Cs2BaF4 [I4/mmm], (100) surface
functional: ML-r2SCAN+rVV10
surface energy: 0.30 J/m^2

CeSi8NiRu3Rh3 [Cmcm], (001) surface
functional: ML-r2SCAN
electron work function: 3.96 eV

sinoite (disilicon dinitride oxide), As substitutional on Si (As_Si)
functional: an ML model of the study of a defect (r2SCAN, against HSE06's band edges)
remark: further charges may be stable
ΔEf of the defect at midgap under optimal growth conditions for its formation: 4.06 eV

V₃Ge(100)/CoAl₂O₄(111) interface
functional: ML-r2SCAN+rVV10 with HSE06 band edges
remark: this method failed a lab check
Schottky barrier height for electrons: 2.45 eV